Estimates from a network trained on simulations for possibly hypothetical materials

monolayer GaTe on Hf(0001) by ML-r²SCAN+rVV10 -> unrelaxed work of separation W_sep 1.83 J/m2
iridium(110)/ML MoSSe (S side down) junction by ML-r²SCAN+rVV10 -> unrelaxed work of separation W_sep 1.93 J/m2
CuZn(110)/ML zirconium diselenide junction by ML-r²SCAN+rVV10 -> unrelaxed work of separation W_sep 0.69 J/m2
monolayer SnS on Bi(0001) by ML-r²SCAN+rVV10 -> unrelaxed work of separation W_sep 0.38 J/m2
vanadium(110)/ML germanium selenide junction by ML-r²SCAN+rVV10 -> unrelaxed work of separation W_sep 4.86 J/m2
monolayer SnSe on TiN(100) by ML-r²SCAN+rVV10 -> unrelaxed work of separation W_sep 0.79 J/m2
vanadium nitride (100)/ML zirconium nitride chloride junction by ML-r²SCAN+rVV10 -> unrelaxed work of separation W_sep 0.54 J/m2
nickel(111)/ML bismuth telluride junction by ML-r²SCAN+rVV10 -> unrelaxed work of separation W_sep 1.48 J/m2
1T-TaSe₂/ML bismuth oxyiodide junction by ML-r²SCAN+rVV10 -> unrelaxed work of separation W_sep 0.24 J/m2
monolayer Bi2Se3 on NiAl(110) by ML-r²SCAN+rVV10 -> unrelaxed work of separation W_sep 1.56 J/m2
aluminum(110)/ML WSSe (S side down) junction by ML-r²SCAN+rVV10 -> unrelaxed work of separation W_sep 0.59 J/m2
rhodium ditelluride/ML zirconium nitride chloride junction by ML-r²SCAN+rVV10 -> unrelaxed work of separation W_sep 0.22 J/m2
osmium(101̄0)/ML zirconium nitride chloride junction by ML-r²SCAN+rVV10 -> unrelaxed work of separation W_sep 0.46 J/m2
palladium(100)/ML bismuth telluride junction by ML-r²SCAN+rVV10 -> unrelaxed work of separation W_sep 2.42 J/m2
thallium(0001)/ML h-BN junction by ML-r²SCAN+rVV10 -> unrelaxed work of separation W_sep 0.28 J/m2
tantalum diselenide/ML zirconium diselenide junction by ML-r²SCAN+rVV10 -> unrelaxed work of separation W_sep 0.26 J/m2
platinum(100)/ML gallium(II) sulfide junction by ML-r²SCAN+rVV10 -> unrelaxed work of separation W_sep 1.28 J/m2
nickel disilicide (110)/ML bismuth oxychloride junction by ML-r²SCAN+rVV10 -> unrelaxed work of separation W_sep 0.27 J/m2
rhodium(111)/ML WSSe (Se side down) junction by ML-r²SCAN+rVV10 -> unrelaxed work of separation W_sep 1.23 J/m2
silver(110)/ML antimony telluride junction by ML-r²SCAN+rVV10 -> unrelaxed work of separation W_sep 0.87 J/m2
titanium diselenide/ML palladium diselenide junction by ML-r²SCAN+rVV10 -> unrelaxed work of separation W_sep 0.28 J/m2
thallium(0001)/ML hafnium diselenide junction by ML-r²SCAN+rVV10 -> unrelaxed work of separation W_sep 0.55 J/m2
nickel(111)/ML WSSe (S side down) junction by ML-r²SCAN+rVV10 -> unrelaxed work of separation W_sep 1.26 J/m2
ruthenium(0001)/ML α-In₂Se₃ (tetrahedral indium down) junction by ML-r²SCAN+rVV10 -> unrelaxed work of separation W_sep 2.20 J/m2
titanium nitride (100)/ML zirconium diselenide junction by ML-r²SCAN+rVV10 -> unrelaxed work of separation W_sep 1.00 J/m2
Nb₂CS₂/ML germanium monosulfide junction by ML-r²SCAN+rVV10 -> unrelaxed work of separation W_sep 0.35 J/m2
Td-WTe₂/ML palladium diselenide junction by ML-r²SCAN+rVV10 -> unrelaxed work of separation W_sep 0.28 J/m2
nickel disilicide (110)/ML tin monoxide junction by ML-r²SCAN+rVV10 -> unrelaxed work of separation W_sep 0.92 J/m2
iridium(111)/ML antimonene junction by ML-r²SCAN+rVV10 -> unrelaxed work of separation W_sep 1.92 J/m2
monolayer PtSe2 on VN(100) by ML-r²SCAN+rVV10 -> unrelaxed work of separation W_sep 0.81 J/m2
zirconium nitride (100)/ML indium monoselenide junction by ML-r²SCAN+rVV10 -> unrelaxed work of separation W_sep 1.70 J/m2
Ti₂CCl₂/ML bismuth oxybromide junction by ML-r²SCAN+rVV10 -> unrelaxed work of separation W_sep 0.23 J/m2